Approximate values from a learned model

[ML-r²SCAN] Ca₄AlIn₇O₁₆ (Imma, no. 74): clamped-ion permittivity ε∞ computed with the r2SCAN functional = 3.7
[ML-r²SCAN] P₂Te₂S₉ (Cc, no. 9): clamped-ion permittivity ε∞ computed with the r2SCAN functional = 7.6
[ML-HSEsol] Hf3Co2CuInSb2 (P1): ε∞ = 18
[ML-HSE] ordered ZnTe₀.₅Se₀.₅ (P-4m2, no. 115): ε∞ = 6.8